Estimated by a model fitted to DFT

- silicon, one Fe atom in an interstitial position and the S-on-Si substitution on neighbouring sites: ML-estimated HSE06 complex binding energy for total charge +2 0.31 eV